Predictions of a model fitted to DFT for possibly hypothetical materials.

Ca₂Ir₁₅Fe₂ [R-3m]; ML-r2SCAN; calculated density: 17.1 g/cm^3
YRu2Al9 [I41/amd]; ML-r2SCAN; Poisson ratio: 0.293